Properties predicted by machine learning for real and hypothetical materials:

MoErO4Cl (C2/m), oxygen-site fluorine (FO) / ML-DFT-HSE06 (remark: further charges may be stable; 4f levels left out) / transition level ε(1+/0) measured from the VBM 2.53 eV